ML-r²SCAN predicts that SrNi2Si (P63/mmc, No. 194) (remark: without LO-TO splitting) has a maximum zone-center phonon frequency (no LO-TO splitting) of 371 1/cm. ML-r²SCAN predicts that Cs2NaVF6 (C2/m) (remark: without LO-TO splitting) has a maximum zone-center phonon frequency (no LO-TO splitting) of 530 1/cm. ML-r²SCAN predicts that Ga2MoO4(SeO3)2 (Pnma) (remark: without LO-TO splitting) has a maximum zone-center phonon frequency (no LO-TO splitting) of 991 1/cm. ML-r²SCAN gives CuLa2FeO6 (R-3) (remark: without LO-TO splitting) a maximum zone-center phonon frequency (no LO-TO splitting) of 596 1/cm. ML-r2SCAN+rVV10 gives Ba3Li2Mn2SiS8 (P1, No. 1) (remark: without LO-TO splitting) a maximum zone-center phonon frequency (no LO-TO splitting) of 506 1/cm. ML-PBEsol+U gives VTeO5 (P2/m) (remark: without LO-TO splitting) a maximum zone-center phonon frequency (no LO-TO splitting) of 869 1/cm. ML-r²SCAN gives Sr2PdTeO6 (C2/m) (remark: without LO-TO splitting) a maximum zone-center phonon frequency (no LO-TO splitting) of 721 1/cm. ML-r²SCAN predicts that Ba6SrB10Pb3S25 (C2/m) (remark: without LO-TO splitting) has a maximum zone-center phonon frequency (no LO-TO splitting) of 927 1/cm.